These calculated values have been blurred a little, so none is exact

Crystal  Symmetry  System  Theory  Remark  Result
monoclinic HfO2  P21/c  S on O's site next to Ti on Hf's site  approximate HSE06 hybrid DFT  -  binding energy (positive if they attract) (Fermi level at the conduction band's bottom) 0.92 eV
hexagonal La2O3  P-3m1  N on O's site next to Si on La's site  approximate HSE06 hybrid DFT  -  transition level above valence band (0/-2) 4.64 eV
wurtzite AlN  -  interstitial oxygen (O<sub>i</sub>) diffusion, q=0  approximate r2SCAN meta-GGA  -  migration barrier (in all three dimensions) 1.37 eV
4H-CSi  -  carbon divacancy (VC–VC)  approximate HSE06 hybrid DFT  -  transition level above valence band (-1/-2) 2.46 eV
α-Al2O3  R-3c  C on O's site next to Ca on Al's site  approximate HSE06 hybrid DFT  C_O–Ca_Al(-3) has rearranged away from the named sites  binding energy (positive if they attract) (Fermi level at the conduction band's bottom) -0.37 eV
wurtzite GaN  P6<sub>3</sub>mc  calcium–scandium defect pair (CaGa–ScGa)  approximate HSE06 hybrid DFT  -  binding energy (positive if they attract) (Ca_Ga(+1) + Sc_Ga(0) → Ca_Ga–Sc_Ga(+1)) 0.3 eV
zinc-blende AsB  -  phosphorus–vacancy pair moving on the arsenic sublattice, q=-1, unpaired electrons: 2  approximate r2SCAN meta-GGA  In r2SCAN the search met a form with two or more host atoms on other elements' sites, 4.1 eV under the path's top  migration barrier (in all three dimensions) 6.41 eV
CuAu-I ordered InGaAs2  P-4m2  Ga vacancy, an ordered alloy  approximate HSE06 hybrid DFT  v_Ga can rearrange into a lower defect  transition level above valence band (-2/-3) 0.51 eV
HfO<sub>4</sub>Zr  Pc  gallium–lanthanum defect pair (GaHf–LaZr), an ordered alloy  approximate HSE06 hybrid DFT  some electrons of Ga_Hf–La_Zr(-4) may be the host's own; the host may rearrange around Ga_Hf–La_Zr(-4)  transition level above valence band (-2/-4) 5 eV
ZrO2  P21/c  In migration by the interstitial mechanism, monoclinic, charge +1  approximate r2SCAN meta-GGA  -  migration barrier (within the (1 0 0) plane) 2.04 eV
diamond cubic Si  Fd-3m  Ga on Si's site next to Se on Si's site  approximate HSE06 hybrid DFT  -  transition level above valence band (+1/0) 0.77 eV
O<sub>4</sub>SiZr  I4<sub>1</sub>/amd  lanthanum–hydrogen defect pair (La<sub>Zr</sub>–H<sub>i</sub>)  approximate HSE06 hybrid DFT  -  binding energy (positive if they attract) (La_Zr(+1) + H_i(+1) → La_Zr–H_i(+2)) 0.12 eV
cubic AsGa  -  sulfur–silicon defect pair (SAs–SiGa)  approximate HSE06 hybrid DFT  -  transition level above valence band (+1/0) 1.42 eV
AlAs  F-43m  Te migration by the vacancy mechanism, zinc-blende, on As's site, paired with a vacancy of As, charge 0  approximate r2SCAN meta-GGA  -  migration barrier (in all three dimensions) 2.12 eV
zinc-blende SeZn  -  lithium–vacancy defect pair (LiZn–VSe)  approximate HSE06 hybrid DFT  -  binding energy (positive if they attract) (Li_Zn(-1) + v_Se(+2) → Li_Zn–v_Se(+1)) 0.74 eV
ZnS  F-43m  Cu migration by the interstitial mechanism, zinc-blende, charge +1  approximate r2SCAN meta-GGA  -  migration barrier (in all three dimensions) 0.21 eV
β-Ga<sub>2</sub>O<sub>3</sub>  -  germanium–vacancy defect pair (GeGa–VGa)  approximate HSE06 hybrid DFT  v_Ga can rearrange into a lower defect  binding energy (positive if they attract) (between neutral defects) 3.61 eV
C  Fd-3m  Ge on C's site next to interstitial C  approximate HSE06 hybrid DFT  -  binding energy (positive if they attract) (Ge_C(0) + C_i(0) → Ge_C–C_i(0)) 1.31 eV
zinc-blende InP  -  silicon–vacancy defect pair (SiIn–VP)  approximate HSE06 hybrid DFT  at or just beyond a band edge in HSE06  transition level above valence band (0/-1) 1.48 eV
cuprite (Cu<sub>2</sub>O)  -  chlorine–nitrogen defect pair (ClO–NO)  approximate HSE06 hybrid DFT  Cl_O–N_O(-1) has rearranged away from the named sites; Cl_O–N_O can rearrange into a lower defect  transition level above valence band (0/-1) 1.96 eV
2H-MoS<sub>2</sub>  -  rhenium–selenium defect pair (ReMo–SeS)  approximate HSE06 hybrid DFT  the donor level of Re_Mo is probably too deep  binding energy (positive if they attract) (Re_Mo(0) + Se_S(0) → Re_Mo–Se_S(0)) -0.1 eV
beta-N<sub>4</sub>Si<sub>3</sub>  -  hafnium–vacancy defect pair (HfSi–VSi)  approximate HSE06 hybrid DFT  the host may rearrange around Hf_Si–v_Si(-2); Hf_Si–v_Si can rearrange into a lower defect; v_Si can rearrange into a lower defect  binding energy (positive if they attract) (Hf_Si(0) + v_Si(-2) → Hf_Si–v_Si(-2)) 1.49 eV
wurtzite OZn  -  magnesium–vacancy defect pair (MgZn–VO)  approximate HSE06 hybrid DFT  -  transition level above valence band (+2/0) 1.81 eV
BN  F-43m  magnesium incorporated on the boron sublattice (MgB)  approximate HSE06 hybrid DFT  -  transition level below conduction band (+1/0) 5.55 eV